Surrogate-model predictions

Task: estimate the surrogate r2SCAN+rVV10 result for K(110) on Sc2Si2O7(110) (thortveitite structure) (remark: this method failed a lab check: a work of adhesion's change between two substrates).
Answer: ideal work of separation 0.51 J/m²

Q: What does surrogate r2SCAN+rVV10 give for the YB₂(101̄1) [P6/mmm]/TbMg(110) [Pm3̄m] interface?
A: The ideal work of separation is 2.11 J/m².

Task: estimate the surrogate r2SCAN+rVV10 result for the TiB(101) [Pnma]/Ba₂PbO₄(112) [I4/mmm] interface (remark: this method failed a lab check: work of separation).
Answer: ideal work of separation 4.4 J/m²

Task: estimate the surrogate r2SCAN+rVV10 result for the IrSi(010) [Pnma]/NdGa₂(101̄1) [P6/mmm] interface.
Answer: ideal work of separation 2.92 J/m²

Task: estimate the surrogate r2SCAN+rVV10 result for Cmcm ZrGe2(021) on I-42d CuInS2(110) (remark: this method failed a lab check: work of separation).
Answer: ideal work of separation 0.89 J/m²

Q: What does surrogate r2SCAN+rVV10 give for the MgPd(100) [Pm3̄m]/GeSb₂Te₄(0001) [R3̄m] interface (remark: this method failed a lab check: work of separation)?
A: The ideal work of separation is 1.34 J/m².

Q: What does surrogate r2SCAN+rVV10 give for P-3m1 MgAl2C2(0001) on I-42d MgGeP2(100)?
A: The ideal work of separation is 1.27 J/m².

Task: estimate the surrogate r2SCAN+rVV10 result for the Cr₅B₃(001) [I4/mcm]/FeS₂(100) [Pa3̄] interface (remark: this method failed a lab check: work of separation).
Answer: ideal work of separation 4.03 J/m²